C20H20AsF6O4Te12 (space group P-1) by ML-r²SCAN+rVV10 -> interband contribution to ε_2 at 3 eV 2.19
Ni-Rh-Ga compound Ni₃RhGa₄ (space group R3, No. 146) by ML-r²SCAN -> interband contribution to ε_2 at 3 eV 13.3
Rh-Ir compound RhIr₇ (space group Fm3̄m, No. 225) by ML-r²SCAN -> interband contribution to ε_2 at 3 eV 17.1
Ca-Ru-Pt compound Ca₄RuPt₃ (space group P4/mmm, No. 123) by ML-r²SCAN -> interband contribution to ε_2 at 3 eV 5.51
MnVSe₃ (manganese vanadium selenide) (space group P2₁/m, No. 11) by ML-r²SCAN -> interband contribution to ε_2 at 3 eV 9.2
La₃Y₃SbAs₇ (space group P3̄m1, No. 164) by ML-r²SCAN+rVV10 -> interband contribution to ε_2 at 3 eV 11.1
Ho₂Mo₂C₃ (holmium molybdenum carbide) (space group C2/m, No. 12) by ML-r²SCAN -> interband contribution to ε_2 at 3 eV 11.8
AcIn3 (space group P63/mmc) by ML-r²SCAN -> interband contribution to ε_2 at 3 eV 10.4